{"compound": "Sb₁₀Ge₄₃Se₄₇ glass", "method": "ML-r²SCAN with HSE06's shift", "remark": "a learned potential made the glass; this method failed a lab check", "estimated Tauc gap [eV]": 0.76}
{"compound": "58.6HfO₂–14.9Ta₂O₅–20.7GeO₂–5.7SiO₂ glass (mol%)", "method": "ML-r²SCAN with HSE06's shift", "remark": "a learned potential made the glass; this method failed a lab check", "estimated Tauc gap [eV]": 5.05}
{"compound": "amorphous Te86Ta14 oxide", "method": "ML-r²SCAN with HSE06's shift", "remark": "a learned potential made the glass; this method failed a lab check", "estimated Tauc gap [eV]": 3.60}
{"compound": "48.1TiO₂–23.5Y₂O₃–28.4HfO₂ glass (mol%)", "method": "ML-r²SCAN with HSE06's shift", "remark": "a learned potential made the glass; this method failed a lab check", "estimated Tauc gap [eV]": 4.40}
{"compound": "Ge₁₂Sc₁S₅₆Te₃₁ glass", "method": "ML-r²SCAN with HSE06's shift", "remark": "a learned potential made the glass; this method failed a lab check", "estimated Tauc gap [eV]": 1.08}
{"compound": "Ge₂₁Se₅₃Te₂₆ glass", "method": "ML-r²SCAN with HSE06's shift", "remark": "a learned potential made the glass; this method failed a lab check", "estimated Tauc gap [eV]": 1.22}
{"compound": "34.2Lu₂O₃–57.7TiO₂–8.1SrO glass (mol%)", "method": "ML-r²SCAN with HSE06's shift", "remark": "a learned potential made the glass; this method failed a lab check", "estimated Tauc gap [eV]": 4.40}
{"compound": "amorphous Si81N19 oxynitride with 40% N", "method": "ML-r²SCAN with HSE06's shift", "remark": "a learned potential made the glass; this method failed a lab check", "estimated Tauc gap [eV]": 4.90}
{"compound": "81.7SiO₂–18.3Ta₂O₅ glass (mol%)", "method": "ML-r²SCAN with HSE06's shift", "remark": "a learned potential made the glass; this method failed a lab check", "estimated Tauc gap [eV]": 5.34}
{"compound": "Hf₀.₉₁Al₀.₀₉O₁.₃₀₃N₀.₄₃₄ glass", "method": "ML-r²SCAN with HSE06's shift", "remark": "a learned potential made the glass; this method failed a lab check", "estimated Tauc gap [eV]": 3.84}
{"compound": "amorphous As24Te32S26Se18", "method": "ML-r²SCAN with HSE06's shift", "remark": "a learned potential made the glass; this method failed a lab check", "estimated Tauc gap [eV]": 1.00}
{"compound": "64.9ZrO₂–22.3Al₂O₃–12.8Ta₂O₅ glass (mol%)", "method": "ML-r²SCAN with HSE06's shift", "remark": "a learned potential made the glass; this method failed a lab check", "estimated Tauc gap [eV]": 5.02}